Machine-learning estimates, not calculations

Formula  Method  Remark  Interfacial work of separation [J m-2]
P-3m1 SiTe2(0001) on I4/mcm Ta2Si(101)  ML-estimated r2SCAN+rVV10  -  2.15
LaSe (100)/BeS (100) interface  ML-estimated r2SCAN+rVV10  this method failed a lab check: work of separation  1.15
LaRh2 (110)/AlP (110) interface  ML-estimated r2SCAN+rVV10  this method failed a lab check: work of separation  2.3
Im-3m Na(110) on Pnma ZrGe(010)  ML-estimated r2SCAN+rVV10  -  0.94
NbB (001)/NiMnSb (100) interface  ML-estimated r2SCAN+rVV10  -  4.04
Fddd TiSi2(010) on Cmc21 BaZnF4(010)  ML-estimated r2SCAN+rVV10  this method failed a lab check: work of separation  0.7
NdMg2 (111)/Pt (111) interface  ML-estimated r2SCAN+rVV10  -  4.33
Zr (0001) in contact with MoB (112)  ML-estimated r2SCAN+rVV10  this method has passed no lab check, and failed one on pairs that react  4.38
Mg (10-10)/LaRh2 (111) interface  ML-estimated r2SCAN+rVV10  -  2.16
Pd (100)/PdGa (100) interface  ML-estimated r2SCAN+rVV10  -  3.4
VB2 (10-11)/PdHg (110) interface  ML-estimated r2SCAN+rVV10  -  2.22
Ni3N (0001)/Pb (111) interface  ML-estimated r2SCAN+rVV10  -  2.59
TiTc (100)/Ca2PI (0001) interface  ML-estimated r2SCAN+rVV10  this method failed a lab check: work of separation  0.61
NiS (11-20)/Cu2MgSiS4 (010) interface  ML-estimated r2SCAN+rVV10  this method failed a lab check: work of separation  0.39
P63/mmc Ti3Al(10-10) on Fddd TiSi2(001)  ML-estimated r2SCAN+rVV10  -  3.99
Cd (0001) in contact with MgGa2O4 (001)  ML-estimated r2SCAN+rVV10  this method failed a lab check: a work of adhesion's change between two substrates  0.47
Sr(111) on NbB(111) (CrB structure)  ML-estimated r2SCAN+rVV10  this method has passed no lab check, and failed one on pairs that react  2
I-43m Li3NbO4(110) on F-43m CdSe(110)  ML-estimated r2SCAN+rVV10  -  0.49
Fm-3m LaTe(100) on I4/mcm KN3(112)  ML-estimated r2SCAN+rVV10  this method failed a lab check: work of separation  0.64
P63/mmc Ti3AlC2(0001) on Fm-3m AgBr(110)  ML-estimated r2SCAN+rVV10  this method failed a lab check: work of separation  2.54
Bi (0001)/CaIn2P2 (10-12) interface  ML-estimated r2SCAN+rVV10  this method failed a lab check: work of separation  0.64
Zr9S2 (001)/KCl (100) interface  ML-estimated r2SCAN+rVV10  this method failed a lab check: work of separation  0.6
As2Te3 (100)/AgLaOS (001) interface  ML-estimated r2SCAN+rVV10  -  0.65
PtSn2 (110)/FeCo (110) interface  ML-estimated r2SCAN+rVV10  -  2.88
F-43m TiNiSn(110) on Fddd Ag2SeO4(011)  ML-estimated r2SCAN+rVV10  -  2.6
LaB6 (111)/K2SO4 (100) interface  ML-estimated r2SCAN+rVV10  this method failed a lab check: work of separation  0.62
BaAg5 (10-10)/Ti2N (110) interface  ML-estimated r2SCAN+rVV10  -  2.73
Cmcm V2B3(010) on P63/mmc Ho(10-10)  ML-estimated r2SCAN+rVV10  -  3.69
Fm-3m Co2MnSi(110) on P6/mmm YB2(11-20)  ML-estimated r2SCAN+rVV10  -  3.14
MoB2 (10-11)/InSe (0001) [P-6m2] interface  ML-estimated r2SCAN+rVV10  this method failed a lab check: work of separation  1.23
AlAs (100)/Ga2AsP (001) [zincblende (100)] interface  ML-estimated r2SCAN+rVV10  -  3.02
TmAu (110)/Sm (0001) interface  ML-estimated r2SCAN+rVV10  -  2.25